Surrogate-model predictions

estimated r2SCAN+rVV10 predicts that I-42m V3S (110)/P63/mmc Ta4AlC3 (0001) has a work of separation of 3.63 J/m^2.
estimated r2SCAN+rVV10 predicts that Pnma PdSi(011) on P-3m1 Tm2O2S(01-11) (remark: this method failed a lab check: work of separation) has a work of separation of 1.43 J/m^2.
estimated r2SCAN+rVV10 gives Pm-3m FeNi3 (111)/Fm-3m GeTe (100) (remark: this method failed a lab check: work of separation) a work of separation of 2.38 J/m^2.
estimated r2SCAN+rVV10 predicts that P4/mmm PdHg (110)/P63/mmc La (0001) has a work of separation of 2.39 J/m^2.
estimated r2SCAN+rVV10 predicts that Pnma TiB (001)/I-42d CdSiAs2 (101) (remark: this method failed a lab check: work of separation) has a work of separation of 1.78 J/m^2.
estimated r2SCAN+rVV10 gives P-6m2 MoP (10-10)/I4/mcm Ba3SiO5 (001) (remark: this method failed a lab check: work of separation) a work of separation of 1.46 J/m^2.
estimated r2SCAN+rVV10 gives Fm-3m ZrB12(111) on P-6m2 WN(0001) a work of separation of 6.84 J/m^2.
estimated r2SCAN+rVV10 gives Im-3m Cs (110)/P21/m TaSe3 (001) a work of separation of 1.19 J/m^2.
estimated r2SCAN+rVV10 gives Pm-3m RuAl (110)/P2/c GdTaO4 (001) (remark: this method failed a lab check: work of separation) a work of separation of 1.29 J/m^2.
estimated r2SCAN+rVV10 gives I41/amd Sn (101)/Pnma Nb2C (201) a work of separation of 2.85 J/m^2.
estimated r2SCAN+rVV10 predicts that Im-3m Ta(111) on P-3m1 Ge2As2Te5(0001) (remark: this method failed a lab check: work of separation) has a work of separation of 3.21 J/m^2.
estimated r2SCAN+rVV10 gives Fm-3m Rh2P (100)/Fd-3m HfMo2 (111) a work of separation of 5.87 J/m^2.
estimated r2SCAN+rVV10 gives P6/mmm SrPd5 (11-21)/R-3m LiPb (11-20) a work of separation of 2.09 J/m^2.
estimated r2SCAN+rVV10 predicts that Pm-3n V3Si (100)/R-3m AgScO2 (01-12) (remark: this method failed a lab check: work of separation) has a work of separation of 2.2 J/m^2.
estimated r2SCAN+rVV10 gives Pm-3m ScPt3 (100)/R32 Ni3Se2 (10-11) a work of separation of 2.17 J/m^2.
estimated r2SCAN+rVV10 gives P63/mmc Co (0001)/Fm-3m SnTe (100) (remark: this method failed a lab check: work of separation) a work of separation of 2.01 J/m^2.
estimated r2SCAN+rVV10 predicts that Fm-3m Cu (110)/P4/nmm LiOH (001) (remark: this method failed a lab check: work of separation) has a work of separation of 0.54 J/m^2.
estimated r2SCAN+rVV10 gives Pnma ZrPtGe (100)/I4/m Ti5Se4 (110) a work of separation of 2.01 J/m^2.
estimated r2SCAN+rVV10 gives P63/mmc Ti2GaN (0001)/Pm-3m SmRh (110) a work of separation of 3.46 J/m^2.
estimated r2SCAN+rVV10 predicts that P41212 Ti5Si4 (001)/P63/mmc Co (0001) has a work of separation of 3.77 J/m^2.
estimated r2SCAN+rVV10 gives Pm-3m LaCd (110)/Fm-3m KCl (110) (remark: this method failed a lab check: work of separation) a work of separation of 0.49 J/m^2.
estimated r2SCAN+rVV10 predicts that I41/amd Mo2N(001) on R-3m Y2C(10-14) has a work of separation of 2.43 J/m^2.
estimated r2SCAN+rVV10 gives P6/mmm ZrB2(0001) on Pbcn Mo2C(010) a work of separation of 5.31 J/m^2.
estimated r2SCAN+rVV10 predicts that P6/mmm ThNi2(10-10) on Cmcm ScSi(010) has a work of separation of 4.08 J/m^2.
estimated r2SCAN+rVV10 predicts that P6/mmm SrAg5 (0001)/P63mc MoN (11-20) has a work of separation of 2.53 J/m^2.
estimated r2SCAN+rVV10 predicts that Zn(0001) on WO3(001) (monoclinic tungsten trioxide structure) (remark: this method failed a lab check: a work of adhesion's change between two substrates) has a work of separation of 0.59 J/m^2.
estimated r2SCAN+rVV10 predicts that Cmcm SrSn (010)/P6/mmm ThIr5 (10-10) has a work of separation of 2.43 J/m^2.
estimated r2SCAN+rVV10 predicts that P-6m2 NbN (10-10)/R-3m KErS2 (0001) (remark: this method failed a lab check: work of separation) has a work of separation of 0.41 J/m^2.
estimated r2SCAN+rVV10 gives P63/mmc Ru (10-10)/P4/mmm PdHg (110) a work of separation of 3.04 J/m^2.
estimated r2SCAN+rVV10 predicts that I4/m Ti5Te4 (110)/Cmcm TiSi2 (010) has a work of separation of 1.98 J/m^2.
estimated r2SCAN+rVV10 gives Pnma PdSi(011) on Pm-3m ScAl3(100) a work of separation of 2.42 J/m^2.
estimated r2SCAN+rVV10 predicts that Fd-3m MgCu2(111) on Im-3m Cr(111) has a work of separation of 3.25 J/m^2.